Calculated results with some random noise added

When a pair made of an arsenic-on-nitrogen substitution and an oxygen-on-nitrogen substitution in alpha-gallium nitride is calculated with approximate HSE06 hybrid DFT, the Eb (energy cost of separating the pair) for As(N)× + O(N)• -> (As(N)–O(N))• is 0.44 eV.
We ran approximate HSE06 hybrid DFT on Be on Si's site next to vanadium (V, which isn't a vacancy) on Si's site in 4H-SiC (space group P63mc) and found that its Eb (energy cost of separating the pair) for Be(Si)′′ + vanadium(Si)× -> (Be(Si)–vanadium(Si))′′ is -0.21 eV.
When a pair made of a titanium-on-aluminum substitution and a zirconium-on-aluminum substitution in wurtzite aluminum nitride is calculated with approximate HSE06 hybrid DFT, the Eb (energy cost of separating the pair) for neutral pair from neutral constituents is 0.51 eV.
When Mg on Hf's site next to Sr on Hf's site in HfO2 (space group Pca21) is calculated with approximate HSE06 hybrid DFT (remark: the host may rearrange around Mg_Hf–Sr_Hf(0); the host may rearrange around Mg_Hf(0)), the Eb (energy cost of separating the pair) for neutral pair from neutral constituents is 2.48 eV.
When a pair made of a substitutional carbon atom and a substitutional platinum atom in diamond cubic silicon (space group Fd-3m) is calculated with approximate HSE06 hybrid DFT, the Eb (energy cost of separating the pair) for neutral pair from neutral constituents is 1.02 eV.
We ran approximate HSE06 hybrid DFT on a pair made of a lanthanum-on-hafnium substitution and a tantalum-on-hafnium substitution in HZO (space group Pc) (alloy in an ordered configuration) (remark: some electrons of La_Hf–Ta_Hf(-5) may be the host's own; La_Hf–Ta_Hf(-5) may not be converged; some electrons of Ta_Hf(-4) may be the host's own) and found that its Eb (energy cost of separating the pair) for Fermi energy at the conduction band edge is -0.28 eV.